Surrogate-model predictions

Calculations on Co(0001) on top of BeO(10−10) with ML-predicted r²SCAN+rVV10 (remark: this method failed a lab check: a work of adhesion's change between two substrates) yield a separation work of 0.87 J/m^2. Calculations on Fm-3m Ag(110) covered by Fddd TiSi2(001) with ML-predicted r²SCAN+rVV10 yield an ideal work of separation (W_sep) of 2.24 J/m^2. Calculations on Pna2_1 ZnGeN2(100) covered by P6_3/mmc Re(0001) with ML-predicted r²SCAN+rVV10 (remark: this method failed a lab check: work of separation) yield an ideal work of separation (W_sep) of 2.85 J/m^2. With ML-predicted r²SCAN+rVV10, we obtain for I4/mmm WSi2(101) on R-3m As(0001) an ideal work of separation (W_sep) of 1.06 J/m^2. Calculations on Pm-3m NbIr3(100) covered by P4_2/mnm MoO2(001) with ML-predicted r²SCAN+rVV10 yield an ideal work of separation (W_sep) of 2.96 J/m^2. Calculations on F-43m GaSb(100) covered by P4_2/mnm IrO2(110) with ML-predicted r²SCAN+rVV10 (remark: this method failed a lab check: work of separation) yield an ideal work of separation (W_sep) of 2.01 J/m^2. Calculations on Cr(110) on top of Nb2O5(110) with ML-predicted r²SCAN+rVV10 (remark: this method failed a lab check: a work of adhesion's change between two substrates) yield a separation work of 1.86 J/m^2. With ML-predicted r²SCAN+rVV10, we obtain for Pm-3m NbRh3(110) covered by P4/mmm MnPt(001) an ideal work of separation (W_sep) of 4.83 J/m^2. With ML-predicted r²SCAN+rVV10, we obtain for P-3m1 MgAl2C2(10-11) on P42/mnm SnO2(110) an ideal work of separation (W_sep) of 1.73 J/m^2. With ML-predicted r²SCAN+rVV10, we obtain for Fm-3m Cs2ZrCl6(110) covered by F-43m ZnS(110) an ideal work of separation (W_sep) of 0.31 J/m^2. With ML-predicted r²SCAN+rVV10, we obtain for Fm-3m SrS(100) covered by Pnnm RuP2(101) an ideal work of separation (W_sep) of 0.98 J/m^2. Calculations on R-3m YOF(01-12) covered by P-3m1 Ge2Sb2Te5(0001) with ML-predicted r²SCAN+rVV10 yield an ideal work of separation (W_sep) of 0.29 J/m^2. Calculations on P4_2/mnm MgF2(110) covered by Pm-3m LaZn(110) with ML-predicted r²SCAN+rVV10 (remark: this method failed a lab check: work of separation) yield an ideal work of separation (W_sep) of 0.77 J/m^2. Calculations on Pm-3m BaSnO3(100) covered by Fm-3m ScS(100) with ML-predicted r²SCAN+rVV10 (remark: this method failed a lab check: work of separation) yield an ideal work of separation (W_sep) of 2.47 J/m^2. With ML-predicted r²SCAN+rVV10, we obtain for Pbam Ru5Si3(010) covered by P4/mmm CuAu(001) an ideal work of separation (W_sep) of 3.52 J/m^2. With ML-predicted r²SCAN+rVV10, we obtain for I-42d CaGeN2(100) covered by I4/mmm NbPd3(112) (remark: this method failed a lab check: work of separation) an ideal work of separation (W_sep) of 3.08 J/m^2. Calculations on P6_3/mmc Tm(0001) covered by R-3m Y2C(0001) with ML-predicted r²SCAN+rVV10 yield an ideal work of separation (W_sep) of 2.21 J/m^2. Calculations on P4mm BaTiO3(110) covered by P3_121 BaZnO2(01-12) with ML-predicted r²SCAN+rVV10 yield an ideal work of separation (W_sep) of 1.76 J/m^2. Calculations on P42/nmc Nb4O5(100) on P6222 NbGe2(10-10) with ML-predicted r²SCAN+rVV10 yield an ideal work of separation (W_sep) of 3.73 J/m^2. Calculations on Cmcm ScSi(010) on P21/m MoTe2(001) with ML-predicted r²SCAN+rVV10 yield an ideal work of separation (W_sep) of 1.14 J/m^2. With ML-predicted r²SCAN+rVV10, we obtain for Cmcm Fe3Al2Si4(021) covered by Im-3m Cr(110) an ideal work of separation (W_sep) of 4.1 J/m^2. With ML-predicted r²SCAN+rVV10, we obtain for P42/nmc HfO2(001) on Pnma SrCO3(101) an ideal work of separation (W_sep) of 0.89 J/m^2. With ML-predicted r²SCAN+rVV10, we obtain for Hf(0001) on top of AlN(10−10) (remark: this method failed its lab check) a separation work of 2.84 J/m^2. Calculations on Pnma LaGaO3(100) on Pm-3m CsPbCl3(110) with ML-predicted r²SCAN+rVV10 yield an ideal work of separation (W_sep) of 0.91 J/m^2. With ML-predicted r²SCAN+rVV10, we obtain for Pnma Ni2Si(101) covered by Fm-3m Co(111) an ideal work of separation (W_sep) of 4.29 J/m^2. Calculations on R-3m AgScO2(0001) covered by Fm-3m PbTe(100) with ML-predicted r²SCAN+rVV10 yield an ideal work of separation (W_sep) of 1.32 J/m^2. Calculations on R-3c Al2O3(0001) covered by I-42m Cu2CdGeSe4(001) with ML-predicted r²SCAN+rVV10 yield an ideal work of separation (W_sep) of 0.7 J/m^2. Calculations on F-43m GaP(110) covered by R-3m CuRhO2(10-14) with ML-predicted r²SCAN+rVV10 yield an ideal work of separation (W_sep) of 1.56 J/m^2. With ML-predicted r²SCAN+rVV10, we obtain for P4/mmm BaNb4O6(001) on P-3m1 TiSe2(0001) an ideal work of separation (W_sep) of 1.03 J/m^2. With ML-predicted r²SCAN+rVV10, we obtain for P63/mmc Dy(0001) on Ibam Ti6Ge5(010) an ideal work of separation (W_sep) of 2.86 J/m^2. Calculations on P4/mmm MnPd(001) on P-3m1 CaMg2Sb2(0001) with ML-predicted r²SCAN+rVV10 (remark: this method failed a lab check: work of separation) yield an ideal work of separation (W_sep) of 1.71 J/m^2. With ML-predicted r²SCAN+rVV10, we obtain for Ir(001) on top of Al-terminated V2AlC(0001) (remark: this method has passed no lab check, and failed one on pairs that react) a separation work of 5.46 J/m^2.